SeO3 (selenium trioxide) (space group No. 63) by ML-r²SCAN -> static dielectric constant κ 11.8
Ba5 O13 S3 (space group No. 176) by ML-r2SCAN and HSE06 -> static dielectric constant κ 10.5
Ga1 Gd2 In1 O6 (space group No. 12) by ML-r²SCAN -> static dielectric constant κ 20.7
Ag1 In1 S4 Si1 (space group No. 82) by ML-r²SCAN -> static dielectric constant κ 8.5
Ga1 Hg1 In1 S1 Se3 (space group No. 1) by ML-r2SCAN and r2SCAN+rVV10 -> static dielectric constant κ 12.2
HfZrCo4Sn2O12 (space group P-1) by ML-PBEsol+U -> static dielectric constant κ 18.2
Cu2 F6 Ni1 (space group No. 12) by ML-r2SCAN+U and HSE06 -> static dielectric constant κ 5.77
Cu1 F6 Mg1 Sr1 (space group No. 15) by ML-r2SCAN+U and HSE06 -> static dielectric constant κ 6.42
Ba1 Ca1 Se4 Sr2 (space group No. 10) by ML-r2SCAN and r2SCAN+rVV10 -> static dielectric constant κ 11.4
Ba1 Ca5 O6 (space group No. 12) by ML-r²SCAN -> static dielectric constant κ 21.3
arsenopyrite-type FeAsSe by ML-r²SCAN -> static dielectric constant κ 32.8
As1 O4 Rh1 (space group No. 109) by ML-r²SCAN -> static dielectric constant κ 16.2
As3 K2 (space group No. 69) by ML-r2SCAN and r2SCAN+rVV10 -> static dielectric constant κ 8.1
Mg3 O12 U1 W2 (space group No. 8) by ML-r2SCANh -> static dielectric constant κ 16.9
Cr1 La1 O6 Te1 (space group No. 163) by ML-r2SCAN+U and HSE06 -> static dielectric constant κ 13.8
Ba1 Co2 O4 (space group No. 11) by ML-r2SCAN+U, with HSE06's ε∞ -> static dielectric constant κ 10.7
TlPS2 (space group R-3m) by ML-r2SCAN and r2SCAN+rVV10 -> static dielectric constant κ 22.1
CaEuICl3 (space group P-4) by ML-r2SCAN and r2SCAN+rVV10 -> static dielectric constant κ 9.1
BaSr2Cu2Sc2O5Te2 (space group I4/mmm) by ML-r2SCANh -> static dielectric constant κ 22.3
Fe1 O6 Tb3 (space group No. 36) by ML-r2SCAN and HSE06 -> static dielectric constant κ 13.9
ordered InTe0.5Se2.5 (space group No. 1) by ML-r2SCAN and r2SCAN+rVV10 -> static dielectric constant κ 15.8
Ag3 S4 Ta1 (space group No. 215) by ML-r2SCAN and r2SCAN+rVV10 -> static dielectric constant κ 4.87
Cu1 Ga1 O6 Ti2 (space group No. 12) by ML-r²SCAN -> static dielectric constant κ 19.5
Nb3 O6 Sc1 (space group No. 62) by ML-r²SCAN -> static dielectric constant κ 16.6